At the ML-HSE06 level, ScTaO4 in P2/c, No. 13 shows an estimated band gap of 5.89 eV.
According to ML-HSE06, Fe4ReN5 in I4, No. 79 has an estimated band gap of 0.00 eV.
According to ML-HSE06, B12H11N3 in P21, No. 4 has an estimated band gap of 4.63 eV.
According to ML-HSE06, Rb2ZnSi2Se5S in P4/nmm, No. 129 has an estimated band gap of 3.17 eV.
According to ML-evGW0, AcTaO4 in P2/c, No. 13 has an estimated band gap of 6.64 eV.
At the ML-HSE06 level, HfCoCuIn in F-43m, No. 216 shows an estimated band gap of 0.00 eV.
According to ML-HSE06, TiO(TeO4) in C2/c, No. 15 has an estimated band gap of 3.67 eV.
At the ML-HSE06 level, Li3HfThPb2S8 in P1, No. 1 shows an estimated band gap of 2.26 eV.